Within ML-r2SCAN+rVV10, lead(111) in contact with rock salt-type potassium chloride (001) (remark: this method failed a lab check) is found to have an interfacial cleavage energy of 0.2 J/m².
lanthanum(111) in contact with B-terminated rhenium diboride-type rhenium diboride (0001) was studied in ML-r2SCAN+rVV10 (remark: this method failed a lab check), where its interfacial cleavage energy equals 3.3 J/m².
lead(001) in contact with silica(001) (α-cristobalite type) was studied in ML-r2SCAN+rVV10 (remark: this method failed a lab check), where its interfacial cleavage energy equals 1.0 J/m².
iridium(111) in contact with antifluorite-type sodium oxide (111) was studied in ML-r2SCAN+rVV10 (remark: this method failed a lab check), where its interfacial cleavage energy equals 0.7 J/m².